# Predictions of a model fitted to DFT for possibly hypothetical materials

With ML-r2SCAN meta-GGA, we obtain for Lu₃O₃(OH)Se (R-3m) a predicted band gap with SOC of 2.24 eV.
With ML-r2SCAN meta-GGA, we obtain for Ag₂MnSi₂S₆ (C2/m) a predicted band gap with SOC of 1.71 eV.
Calculations on InNb14Pd (Cmmm) with ML-r2SCAN meta-GGA yield a predicted band gap with SOC of 0.00 eV.
With ML-HSE06 hybrid DFT, we obtain for Cs₃SiS₃ (C2/c) a predicted band gap with SOC of 3.46 eV.
Calculations on Ba3Y2Cu2TiSe10 (C2/m) with ML-r2SCAN meta-GGA yield a predicted band gap with SOC of 0.04 eV.
Calculations on intermetallic Ti₃Au₄Pd₄ (I-42m) with ML-r2SCAN meta-GGA yield a predicted band gap with SOC of 0.00 eV.
With ML-HSE06 hybrid DFT, we obtain for the scandium indium telluride Sc₂InTe₄ (Fd-3m) a predicted band gap with SOC of 0.00 eV.
With ML-r2SCAN meta-GGA, we obtain for Ba2CaGa4Co3Sb2 (P-3m1) a predicted band gap with SOC of 0.00 eV.
Calculations on NiGe₂Bi₁₀Rh₆ (R-3) with ML-HSE06 hybrid DFT yield a predicted band gap with SOC of 0.00 eV.
With ML-r2SCAN meta-GGA, we obtain for MgBiO₂Br (P2₁/m) a predicted band gap with SOC of 3.43 eV.
With ML-HSE06 hybrid DFT, we obtain for Co₁₂Sb₉AsP₂ (Cmmm) a predicted band gap with SOC of 0.01 eV.
With ML-r2SCAN meta-GGA, we obtain for intermetallic Sr₂PdPt (P2₁/m) a predicted band gap with SOC of 0.00 eV.